# A fitted model's guesses for real and hypothetical materials (not calculations)

Sr₂PtCuSn₄ in Pn-3m, #224 was studied in ML-r2SCAN, where its ħω_p equals 3.92 eV.

A single Mg ↔ Sr site swap in Sr₅Mg₃Cu₄Pt₉ in I-4, #82 (charge: 0) was studied in ML-r2SCAN, where its energy required to interchange two atoms on nearby lattice sites equals 0.96 eV.

The (0001) surface of LuPd6O3 in P-3m1 was studied in ML-r2SCAN, where its E_vac − E_F equals 6.10 eV.

HfₓTi₁₋ₓO₂ (x = 0.7) on a 1L-WS₂ substrate was studied in ML-r²SCAN with hybrid band edges (remark: a learned potential made the glass; this method failed a lab check), where its conduction band offset (barrier for electrons) equals 1.08 eV.

Within ML-r²SCAN+rVV10 with HSE06 band edges, cubic LiBr(110) on top of cubic BaSnO₃(100) is found to have a VBO (LiBr relative to BaSnO₃) of 0.80 eV.

Within ML-r²SCAN on a learned potential's paths, Pd migration by the interstitial mechanism in LaMg2Pd9 in R-3m (path: the easiest) is found to have a barrier height for migration of 0.56 eV.

Within ML-r2SCAN, crystalline AlCr on top of Al₂O₃ (remark: a learned potential made the glass) is found to have a W_sep (unrelaxed) of 2.00 J/m2.

Within ML-r²SCAN with hybrid band edges, Nb₀.₆Zr₀.₄O₂.₃ on a 4H-SiC substrate (remark: a learned potential made the glass; this method failed a lab check) is found to have a conduction band offset (barrier for electrons) of -0.15 eV.

Within ML-r²SCAN, quasi-harmonic to first order, Hf3TiC4 in R-3m is found to have a r2SCAN-calculated average linear thermal expansivity at T = 300 K of 6.1 ×10⁻⁶ K⁻¹.

Within ML-r2SCAN, a single Zr ↔ Ru site swap in Zr₂CoRu in Fm-3m, #225 (charge: 0) is found to have an energy required to interchange two atoms on nearby lattice sites of 2.78 eV.

Within ML-r2SCAN, ZrWZn₂ in Pmma, #51 is found to have a ΔH_f of -0.14 eV per atom.

Within ML-r²SCAN+rVV10, BeZnHgSe3 in Pca21 is found to have a shear modulus μ of 28.3 GPa.

crystalline W3Ga on amorphous SiO2 was studied in ML-r2SCAN (remark: a learned potential made the glass; this method failed a lab check), where its effective work function of the metal on the dielectric equals 4.39 eV.

Mg(MoO)₂(PO₄)₂ in C2/m, #12 was studied in ML-r²SCAN+U and HSE06, where its static ε_r equals 9.7.

Within ML-r²SCAN+rVV10, 1L-h-BN on a TiC(100) electrode is found to have a W_ad (unrelaxed) of 0.40 J/m2.

amorphous S63Zr27Hf10 oxide was studied in ML-r²SCAN+rVV10 (remark: a learned potential made the glass), where its formation energy equals -2.49 eV per atom.

Y₄CrFe₅Ir₃ in Pmc2₁, #26 was studied in ML-r2SCAN, where its ΔH_f equals -0.37 eV per atom.

Within an ML model of the study of adsorption in HSE06 (starting from r²SCAN's structures), the (21-31) V₃WN₄ surface in P-6m2, #187 is found to have a HSE06 ΔE_ads(H) of -1.15 eV.

the (1 0 1) La₂Sn surface in Pnma, #62 was studied in ML-r²SCAN+rVV10, where its E_vac − E_F equals 3.04 eV.

The Hᵢ defect in CuIn₂AsTe₂ in Cm, #8 was studied in an ML model of the study of a defect (r²SCAN+rVV10, against HSE06's band edges) (remark: further charges may be stable), where its defect formation energy for a midgap Fermi level, minimized over the allowed atomic chemical potentials equals 1.65 eV.

Within ML-r²SCAN+rVV10 with HSE06 band edges, Ag(111) on ZnTiO3(0001) (ilmenite structure) is found to have a Φ_Bn of 2.24 eV.

melt-quenched amorphous Si₀.₄₄C₀.₁₁H₀.₄₅ (mass density 1.875 g cm⁻³) was studied in ML-r²SCAN+rVV10 (remark: a learned potential made the glass), where its formation energy equals 0.10 eV per atom.

BiAs₂Se₄ in P1, #1 was studied in ML-r²SCAN+rVV10, where its shear modulus μ equals 9.9 GPa.

Li₂Zn₂SiO₅ in C2/m, #12 was studied in ML-r2SCAN, where its shear modulus μ equals 40.2 GPa.

Fm-3m HfB12(111) on Fm-3m PbS(111) was studied in ML-r²SCAN+rVV10 (remark: this method failed a lab check), where its work of interfacial separation equals 0.85 J/m2.

The (111) surface of Zr2TiN4 in Amm2 was studied in ML-r2SCAN, where its surface energy σ equals 1.46 J/m2.

Within ML-r²SCAN, quasi-harmonic to first order, Ni₃In in Pm-3m, #221 is found to have a r2SCAN-calculated average linear thermal expansivity at T = 300 K of 13.4 ×10⁻⁶ K⁻¹.

Cs₂RbTl₅Re₆Cl₄₀ in P1, #1 was studied in ML-r²SCAN+rVV10, where its valence-band hole effective mass equals 13.2 mₑ.

melt-quenched amorphous Si₆₆Se₃₂B₂ was studied in ML-r²SCAN with HSE06's shift (remark: a learned potential made the glass; this method failed a lab check), where its estimated E_g (Tauc) equals 1.65 eV.

Lanthanum vacancy migration in La₂O₂Te in I4/mmm, #139 (ion charge: 3, path: the easiest) was studied in ML-r²SCAN on a learned potential's paths, where its barrier height for migration equals 2.51 eV.

Within ML-HSE06 with spin–orbit coupling, In₀.₁₂₅Ga₀.₈₇₅As₀.₉₃₇₅P₀.₀₆₂₅/AlₓGa₁₋ₓAs (x = 0.4375) grown on In₀.₃₇₅Al₀.₆₂₅As(001) (remark: this method failed a lab check) is found to have a CBO (Al₀.₄₃₇₅Ga₀.₅₆₂₅As relative to In₀.₁₂₅Ga₀.₈₇₅As₀.₉₃₇₅P₀.₀₆₂₅) of 0.50 eV.

Within ML-r2SCAN, Hf2FePdBi2 in I-42d (at 300 K) is found to have a lattice contribution to thermal conductivity in the isotopically pure limit of 7.8 W/(m K).